Approximate values: calculated results with some random noise added.

Applied to Sb substituting for Si in plane 3 (site 3, 4 Si neighbors) at the a-Ni0.50Si0.50/Si interface, sample 4, approximate r²SCAN (VASP, relaxed) gives the shift of the electron barrier as about -0.75 eV.
Estimated binding energy (positive if they attract) (between neutral defects) for a sulfur–vacancy defect pair (S_{P}–Va_{Ga}) in 3C-gallium(III) phosphide (remark: v_Ga can rearrange into a lower defect) (approximate HSE06 hybrid DFT): about 2.7 eV.
In this work, the segregation energy (from the interior of Si0.5Ge0.5) for Se_Ge or Se_Si at the Si0.5Ge0.5/Ge(001) heterointerface (1.55 × 10¹⁴ atoms per square centimeter) (remark: the alloy is an ordered stand-in) at the approximate r2SCAN meta-GGA level is about 0.02 eV.
With approximate r²SCAN with hybrid band edges, the hole barrier for a-Tb0.6In0.4O1.5/1L WSe2 (remark: a learned potential made the glass; this method failed its lab check; 4f levels left out) is about 1.46 eV.
The approximate PBE0 functional places the binding energy (positive if they attract) (Al_Zr(0) + F_i(0) → Al_Zr–F_i(0)) for an aluminum–fluorine defect pair (Al_{Zr}–F_{i}) in baddeleyite (zirconium oxide) (remark: Al_Zr–F_i(0) can rearrange into a lower defect; Al_Zr–F_i can rearrange into a lower defect; the host may rearrange around F_i(0); F_i can rearrange into a lower defect) at about 1.9 eV.
